At the ML-DFT-r2SCAN level, CaCe4Zn5 (space group P-6m2, no. 187) shows a stiffness coefficient c44 of 30.0 GPa.